# Estimates from a network trained on simulations for known or invented materials (not simulated directly)

compound  method  remark  result
In0.6875Ga0.3125As/Zn0.25Mg0.75S0.6875Se0.3125 on InP(001)  ML-HSE06+SOC  this method failed a lab check  band offset VBM(In0.6875Ga0.3125As) − VBM(Zn0.25Mg0.75S0.6875Se0.3125) 1.75 eV
In0.4375Ga0.5625As0.1875P0.8125/Al0.5625Ga0.4375P on ZnTe(001)  ML-HSE06+SOC  this method failed a lab check  band offset VBM(In0.4375Ga0.5625As0.1875P0.8125) − VBM(Al0.5625Ga0.4375P) 0.17 eV
interface of InP with GaSb0.875As0.125, strained to InP (001)  ML-HSE06+SOC  this method failed a lab check  band offset VBM(InP) − VBM(GaAs0.125Sb0.875) -1.16 eV
interface of In0.1875Al0.0625Ga0.75As with GaP0.1875As0.8125, strained to GaAs (001)  ML-HSE06+SOC  this method failed a lab check  band offset VBM(In0.1875Al0.0625Ga0.75As) − VBM(GaAs0.8125P0.1875) 0.10 eV